Estimated by a model fitted to DFT

Calculations on substitutional Sn on the Si sublattice beside an Al_C substitution in zinc-blende SiC with surrogate HSE06 yield a binding energy (positive if they attract) (Al_C(+1) + Sn_Si(0) → Al_C–Sn_Si(+1)) of 0.33 eV.